About these data: all values are estimated by a machine-learned model of the named method and are neither calculated nor measured. Some random noise has been added.

Result for the La5Si3 (relaxed from COD 1531377)/SiGe(001) interface with an extra Au atom between lattice sites (remark: an idealized interface), ML-predicted r2SCAN level, segregation energy: -3.5 eV.
Result for Sn at a site normally held by Si at the junction of Zr2Ag and Si(001) (remark: an idealized interface), ML-predicted r2SCAN level, interface segregation energy: -0.76 eV.
For Sn on a host lattice site at the interface of IrGa on Si(110) (remark: an idealized interface), the segregation energy (negative when the best interface site is more stable than a site inside the semiconductor) at the ML-predicted r2SCAN level of theory is -0.8 eV.
We report the ML-predicted r2SCAN energy of segregation (dopant at the optimal interface site minus dopant in the semiconductor) for the TiCr2/Si(111) heterointerface hosting a single Ga atom replacing Si (remark: an idealized interface) as -1.2 eV.
